## Li2Ga4P3HO14 (P-1)
ML-HSE06, on the structure from r2SCAN results
optical dielectric constant ε_∞ calculated with HSE06: 2.51